Estimated by a model fitted to DFT

Calculations on an extra N atom between lattice sites next to substitutional S on the O site in monoclinic ZrO2 in P21/c with estimated HSE06 (remark: shallow levels aren't counted) yield a ε(+5/+3) measured down from the conduction band edge of 4.02 eV.
Calculations on a substitutional vanadium dopant next to the Ni interstitial in Si with ML-estimated HSE06 (remark: shallow levels aren't counted) yield a transition level above valence band (0/-1) of 1.03 eV.
Calculations on Be on the C sublattice immediately neighbouring substitutional Ge on the Si site in 4H-SiC with ML-predicted HSE06 yield a binding energy in the neutral charge state of 0.45 eV.
Calculations on Ga on the Si site paired with a Zn_Si substitution in hafnon, HfSiO4 with surrogate HSE06 yield a binding energy (positive if they attract) (Ga_Si(-1) + Zn_Si(-2) → Ga_Si–Zn_Si(-3)) of -0.73 eV.